Crystal, Space group, System, Theory, Remark, Result
BaCaInPt2, Immm, -, ML-r2SCAN meta-GGA, -, estimated band gap E_g 0.00 eV
AgBr7HgRbTm, Cm, -, ML-r2SCAN+rVV10, -, effective mass (holes) 2.00 mₑ
As7Cs5Cu3K13, P63/mmc, -, ML-r2SCAN+rVV10, -, estimated band gap E_g 0.83 eV
"In0.5625Al0.3125Ga0.125As–In0.1875Ga0.8125As0.5Sb0.5 heterointerface, strained to InP (001)", -, -, ML-HSE06 + spin-orbit coupling, this method failed a lab check, valence band offset ΔE_v (positive if lower in In0.1875Ga0.8125As0.5Sb0.5) -0.62 eV
BaCa(CO3)2, P21/m, F on O's site, ML-r2SCAN with HSE06 band edges, further charges may be stable, acceptor ionization energy (0/-) 3.51 eV
FHNSb, P-3m1, -, ML-HSE06+D3, -, estimated band gap E_g 2.87 eV
TaBiOx glass (Ta:Bi = 69:31), -, -, ML-r2SCAN+rVV10, a learned potential made the glass, formation energy -2.64 eV per atom
Ca-terminated CaTiO3(010) (orthorhombic perovskite structure) with a CuAu(101) overlayer, -, -, ML-r2SCAN+rVV10 with HSE06 band edges, -, n-type Schottky barrier height 1.47 eV
film of CsBr(100) on MoSe2(0001), -, -, ML-r2SCAN+rVV10 with HSE06 band edges, -, valence band offset ΔE_v (positive if lower in MoSe2) -1.22 eV
Cl2Ho2Na6O14Se3, C2/c, (100)-oriented surface, ML-r2SCAN meta-GGA, 4f levels left out, ionization potential 6.18 eV
AsBiOSe, P4/nmm, (100)-oriented surface, ML-r2SCAN meta-GGA, -, workfunction 4.31 eV
ullmannite-type BiIrSe, -, "N incorporated on the Se sublattice, in the growth that favours it most", ML-r2SCAN with HSE06 band edges, further charges may be stable, formation energy ΔE_f with the Fermi level at the center of the bandgap 4.12 eV
"β-Al0.5In0.5GaO3–β-AlIn0.5Ga0.5O3 heterointerface, strained to β-Ga2O3 (010)", -, -, an ML model of a dielectric-dependent hybrid + spin-orbit coupling, this method failed a lab check, conduction band offset ΔE_c (positive if lower in β-Al0.5In0.5GaO3) 0.15 eV
ZnBe2Se3, Cc, "neutral Zn vacancy, Zn-rich", ML-r2SCAN meta-GGA, -, defect formation enthalpy ΔH_f 3.74 eV
H7C9SN3, P1, temperature: 300, ML-r2SCAN+rVV10, -, "average lattice thermal conductivity κ_L at room temperature without isotope scattering (Boltzmann transport equation, r2SCAN) 1.80 W m-1 K-1"
"Ge–Si–Se glass (31 at.% Ge, 14 at.% Si and 55 at.% Se)", -, -, an ML model of a learned potential, -, density ρ 4.07 g cm⁻³